Learned estimates of DFT results (not calculations).

ML-r2SCAN run on Sr8Mg2In (Imm2) finished: estimated SOC-corrected band gap = 0.01 eV